glassy Nb–La–Al–O (13.5 at.% Nb, 13.1 at.% La, 8 at.% Al and 65.4 at.% O)
functional: ML-r2SCAN with HSE06's shift
remark: a learned potential made the glass; this method failed a lab check
estimated Tauc gap: 4.64 eV

cubic GePV6 in Pm-3
functional: ML-r2SCAN
bulk modulus: 212 GPa

hexagonal NiSc6Se2 in P-62m, neutral Sc vacancy, Sc-rich
functional: ML-r2SCAN+rVV10
E_f: 1.37 eV

monoclinic Al3AuSc6 in P21/m
functional: ML-r2SCAN
plasma frequency: 1.66 eV

SiGe (Ge fraction 0.5)/SiGe (Ge fraction 0.75) interface on Si0.9375Sn0.0625(110)
functional: ML-HSE06 + spin-orbit coupling
remark: this method failed a lab check
conduction band lineup (Si0.25Ge0.75 measured from Si0.5Ge0.5): 0.05 eV

GdInO3(11-20)/AlP(110) junction
functional: ML-r2SCAN+rVV10
remark: this method failed a lab check
work of separation: 1.52 J/m^2

orthorhombic AgLi3O2 in Ibam, O self-interstitial
functional: ML-DD-RSH-CAM
remark: further charges may be stable
(0/−1) thermodynamic transition level above the valence band edge: 2.25 eV

orthorhombic PtSr2 in Pnma, (102) slab
functional: ML-r2SCAN
surface energy: 0.52 J/m^2

glassy GeSiTeSe (atomic ratio Ge:Si:Te:Se = 8:15:63:14)
functional: an ML model of a learned potential
mass density (ρ): 4.70 g/cc

orthorhombic B3IrMn in Cmcm
functional: ML-r2SCAN
plasma frequency: 2.90 eV

TiN(001)/MgCO3(10−14) (calcite structure) interface
functional: ML-r2SCAN+rVV10 with HSE06 band edges
electron injection barrier: 1.39 eV

orthorhombic NiSe5U in Cmcm
functional: ML-HSE06
estimated energy gap: 0.00 eV

Ba5Cu3Sn3MoO16 in I4
functional: ML-r2SCAN+U, with HSE06's ε∞
total (electronic + ionic) dielectric constant: 22.5

tetragonal Al8Fe4Y in I4/mmm, (110) slab
functional: ML-RPBE
ΔE_CO* (RPBE): -1.47 eV

tetragonal C2CuLiO10Sr4 in I-42m
functional: ML-r2SCAN+rVV10
effective mass of electrons: 1.49 m0

monoclinic B2CuHf2 in C2/m, (20-1) slab
functional: ML-r2SCAN
workfunction: 3.91 eV